Machine-learning estimates, not calculations

{"formula": "P63/mmc Ta4AlC3(0001) on Fm-3m ZrO2(111)", "xc": "surrogate r2SCAN+rVV10", "remark": "this method failed a lab check: work of separation", "work of separation [J/m²]": 1.82}
{"formula": "K(110) on Al-ended Ti3AlC2(0001) (312 MAX structure)", "xc": "surrogate r2SCAN+rVV10", "remark": "this method has passed no lab check, and failed one on pairs that react", "work of separation [J/m²]": 0.85}
{"formula": "cubic La₂Zr₂O₇(110)/rhombohedral Bi₂Se₃(0001) interface", "xc": "surrogate r2SCAN+rVV10", "work of separation [J/m²]": 0.27}
{"formula": "P-3m1 Sb2Te(0001) on Pnnm Zr2Se(100)", "xc": "surrogate r2SCAN+rVV10", "work of separation [J/m²]": 1.41}
{"formula": "tetragonal YSi₂(001)/tetragonal FeGa₃(001) interface", "xc": "surrogate r2SCAN+rVV10", "remark": "this method failed a lab check: work of separation", "work of separation [J/m²]": 2.16}
{"formula": "cubic Ni₃Si(100)/hexagonal Hf(10-10) interface", "xc": "surrogate r2SCAN+rVV10", "work of separation [J/m²]": 5.13}
{"formula": "cubic PrHg(100)/trigonal PtSe₂(0001) interface", "xc": "surrogate r2SCAN+rVV10", "work of separation [J/m²]": 2.41}
{"formula": "cubic ZrOS(110)/cubic MgSe(100) interface", "xc": "surrogate r2SCAN+rVV10", "work of separation [J/m²]": 0.69}
{"formula": "orthorhombic Cs₂S(001)/rhombohedral CaSnO₃(10-14) interface", "xc": "surrogate r2SCAN+rVV10", "work of separation [J/m²]": 0.79}
{"formula": "cubic Al(100)/hexagonal LaSeF(10-14) interface", "xc": "surrogate r2SCAN+rVV10", "remark": "this method failed a lab check: work of separation", "work of separation [J/m²]": 0.76}
{"formula": "orthorhombic Ga(100)/cubic Yb(100) interface", "xc": "surrogate r2SCAN+rVV10", "work of separation [J/m²]": 2.18}
{"formula": "P63/mmc Ti3SiC2(0001) on P63mc GaN(0001)A", "xc": "surrogate r2SCAN+rVV10", "remark": "this method failed a lab check: work of separation", "work of separation [J/m²]": 4.61}
{"formula": "cubic Ag(111)/cubic Ca₂Ta₂O₇(110) interface", "xc": "surrogate r2SCAN+rVV10", "remark": "this method failed a lab check: work of separation", "work of separation [J/m²]": 0.46}
{"formula": "cubic ScAl₃(100)/cubic HfC(100) interface", "xc": "surrogate r2SCAN+rVV10", "work of separation [J/m²]": 2.4}
{"formula": "orthorhombic NiGe(101)/tetragonal CuInSe₂(101) interface", "xc": "surrogate r2SCAN+rVV10", "remark": "this method failed a lab check: work of separation", "work of separation [J/m²]": 1.32}
{"formula": "Zn(0001) on top of tetragonal zirconia-type ZrO₂(101)", "xc": "surrogate r2SCAN+rVV10", "remark": "this method failed a lab check: a work of adhesion's change between two substrates", "work of separation [J/m²]": 0.5}
{"formula": "cubic LaSn₃(100)/cubic BaF₂(110) interface", "xc": "surrogate r2SCAN+rVV10", "remark": "this method failed a lab check: work of separation", "work of separation [J/m²]": 0.65}
{"formula": "hexagonal MnSb(10-10)/cubic Mg₃P₂(110) interface", "xc": "surrogate r2SCAN+rVV10", "remark": "this method failed a lab check: work of separation", "work of separation [J/m²]": 1.28}
{"formula": "cubic Fe₃Al(110)/cubic Ag(111) interface", "xc": "surrogate r2SCAN+rVV10", "work of separation [J/m²]": 2.71}
{"formula": "orthorhombic Pd₃S(110)/cubic TiPtSn(110) interface", "xc": "surrogate r2SCAN+rVV10", "remark": "this method failed a lab check: work of separation", "work of separation [J/m²]": 3.07}
{"formula": "orthorhombic BaSiO₃(001)/hexagonal BeO(0001)B interface", "xc": "surrogate r2SCAN+rVV10", "work of separation [J/m²]": 2.16}
{"formula": "cubic SrTiO₃(110)/cubic Rb₂Se(111) interface", "xc": "surrogate r2SCAN+rVV10", "work of separation [J/m²]": 0.29}
{"formula": "cubic Cs(110)/trigonal BaMg₂As₂(0001) interface", "xc": "surrogate r2SCAN+rVV10", "remark": "this method failed a lab check: work of separation", "work of separation [J/m²]": 0.31}
{"formula": "tetragonal In(001)/tetragonal Ag₂ZnSnS₄(001) interface", "xc": "surrogate r2SCAN+rVV10", "remark": "this method failed a lab check: work of separation", "work of separation [J/m²]": 0.97}